Machine-learning estimates, not calculations

Calculations on a nearest-neighbor pair of a carbon atom at an interstitial site and phosphorus replacing a hafnium atom in polar orthorhombic HfO2 with surrogate HSE06 yield a pair binding energy (P_Hf(-3) + C_i(-2) → P_Hf–C_i(-5)) of 0.98 eV. Calculations on the 1NN complex of substitutional Sc on the C site with a single P atom replacing Si in 4H-SiC with ML-estimated HSE06 yield a binding energy of the complex formed via P_Si(+1) + Sc_C(0) → P_Si–Sc_C(+1) of 1.11 eV. Calculations on Be substituting for Al in the first coordination shell of the O vacancy in α-Al2O3 with ML-predicted HSE06 yield a binding energy of the +2 complex of 1.25 eV.